Calculated results with some random noise added

formula	space group	case	method	remark	result
monoclinic zirconium(IV) oxide	No. 14	aluminum–strontium defect pair (AlZr–SrZr)	approximate DFT-HSE06	the host may rearrange around Al_Zr–Sr_Zr(0); the host may rearrange around Al_Zr(+1); the host may rearrange around Sr_Zr(+2)	Eb for Fermi level at the host's own trapped hole's level (energy released on pairing) 0.94 eV
4H-carborundum	-	aluminum–oxygen defect pair (AlSi–OC)	approximate DFT-HSE06	-	Eb for Al_Si^1- + O_C^1+ -> (Al_Si-O_C)^0 (energy released on pairing) 1.46 eV
β-Ga2O3	C2/m	S on O's site next to a vacancy of O	approximate DFT-HSE06	-	Eb for Fermi level in the middle of the gap (energy released on pairing) 0.56 eV
monoclinic hafnium(IV) oxide	-	fluorine–vacancy defect pair (FO–VO)	approximate DFT-HSE06	-	Eb for F_O^1+ + V_O^1- -> (F_O-V_O)^0 (energy released on pairing) 0.33 eV
elemental silicon-I	-	bismuth–sulfur defect pair (BiSi–SSi)	approximate DFT-HSE06	-	Eb for neutral defects (energy released on pairing) 1.54 eV